Estimates, from a fitted model

# ML-estimated band gap energy [eV]; ML-estimated thermal conductivity [W/(m K)]; ML-estimated rigidity modulus [GPa]; ML-estimated Young's modulus E [gigapascals]; ML-estimated bulk modulus K [GPa]
KSb3Se5 (Pnma): 1.3, 0.78, 11.4, 28.4, 23
V11(CuO6)5: 1.7, 3.4, 39.0, 98, 66
KCaCClO3: 6.5, 2.1, 21.4, 54, 45
SrCdO2 (Pnma): 3.0, 3.6, 53, 134, 110
BaNaTbTe3: 2.1, 1.0, 17.3, 43.4, 30
ZnHg3Te4: 0.19, 1.1, 16.3, 42.3, 43
NaCuPHo2O7: 3.0, 2.8, 54, 140, 120
CaCo2P2O8: 3.9, 2.4, 36.7, 93, 73
SrAs2O6: 5.1, 7.3, 61, 157, 110
CuMo2(PO4)2 (P-1): 1.6, 3.8, 44.1, 112, 80
CsIn5Hg4Se12: 1.5, 0.55, 13.6, 35.2, 26
Sr2ZnP2: 1.7, 2.1, 31.0, 77, 52
MgAg2SnS4: 2.2, 0.9, 15.8, 43.2, 51
Ba3MnZnSe6: 2.1, 0.8, 21.8, 55, 44
Nb0.75Ta0.25AgSe2O7: 3.1, 1.4, 34.3, 83, 43
H4PbC4.2Cd1.8S2: 2.3, 1.4, 9.5, 24.1, 20